Approximate values from a learned model (not simulated directly):

At the ML-r²SCAN level, Ag1 In1 Ir3 Ni3 (Immm) shows a plasma frequency ω$_{p}$ of 3.9 eV.
According to ML-r²SCAN, P3 Sr1 (Cmcm) has a plasma frequency ω$_{p}$ of 3.2 eV.